1. MoS₂ monolayer contacted by TaC (100): ML-r2SCAN+rVV10 with HSE06 band edges (remark: this method failed a lab check) electron barrier 0.20 eV
2. phosphorene monolayer contacted by Ir (100): ML-r2SCAN+rVV10 with HSE06 band edges (remark: this method failed a lab check) electron barrier 0.28 eV
3. monolayer Bi2Se3 on Cr(110): ML-r2SCAN+rVV10 with HSE06 band edges (remark: this method failed a lab check) electron barrier -0.47 eV
4. ZrS₃ monolayer contacted by Al (100): ML-r2SCAN+rVV10 with HSE06 band edges (remark: this method failed a lab check) electron barrier 0.11 eV
5. PtS₂ monolayer contacted by Zr (0001): ML-r2SCAN+rVV10 with HSE06 band edges (remark: this method failed a lab check) electron barrier 1.83 eV
6. arsenene monolayer contacted by Pd (100): ML-r2SCAN+rVV10 with HSE06 band edges (remark: this method failed a lab check) electron barrier 0.98 eV
7. GeS monolayer contacted by RhTe₂: ML-r2SCAN+rVV10 with HSE06 band edges (remark: this method failed a lab check) electron barrier 1.71 eV
8. PbI₂ monolayer contacted by Cr (100): ML-r2SCAN+rVV10 with HSE06 band edges (remark: this method failed a lab check) electron barrier 1.20 eV
9. monolayer GaTe on Hf(0001): ML-r2SCAN+rVV10 with HSE06 band edges (remark: this method failed a lab check) electron barrier 0.73 eV
10. WSi₂N₄ monolayer contacted by TiN (100): ML-r2SCAN+rVV10 with HSE06 band edges (remark: this method failed a lab check) electron barrier 0.08 eV
11. h-BN monolayer contacted by ZrTe₂: ML-r2SCAN+rVV10 with HSE06 band edges (remark: this method failed a lab check) electron barrier 3.85 eV
12. GeSe monolayer contacted by Sb (0001): ML-r2SCAN+rVV10 with HSE06 band edges (remark: this method failed a lab check) electron barrier 1.05 eV